Estimated by a model fitted to DFT

| Formula | Space group | Case | Functional | Remark | Trap level Et − Ev (0/−1) [eV] |
|---|---|---|---|---|---|
| hafnium(IV) oxide | Pca2₁, orthorhombic | Zr_Hf–Mnᵢ | surrogate HSE06 | shallow levels aren't counted | 4.55 |